Predictions of a model fitted to DFT for possibly hypothetical materials (not calculations).

hexagonal Na<sub>3</sub>OI (P6<sub>3</sub>/mmc, no. 194) / ML-r2SCAN+rVV10 and r2SCAN / hole Frohlich coupling 7.7
orthorhombic Cs<sub>7</sub>KHg<sub>8</sub>Sb<sub>8</sub> (Pbca, no. 61) / ML-r2SCAN+rVV10 and r2SCAN / hole Frohlich coupling 1.69
Ca3Y(BO3)3 (R-3) / ML-r²SCAN / hole Frohlich coupling 9.7
orthorhombic CsErZnTe<sub>3</sub> (Cmcm, no. 63) / ML-r2SCAN+rVV10 and r2SCAN / hole Frohlich coupling 1.53